## BaTiO3–KxNa1−xNbO3 (x = 0.5) heterointerface, pseudomorphic on PbZr0.25Sn0.75O3(001)
an ML model of a dielectric-dependent hybrid with spin–orbit coupling results
remark: this method failed a lab check
hole barrier from the first layer into the second: 0.08 eV

## GeRb2S3 (Cmc2_1), interstitial Br
an ML model of the study of a defect (r²SCAN, against HSE06's band edges) results
remark: further charges may be stable
defect's formation energy in mid-gap, under the growth that favours it: 1.48 eV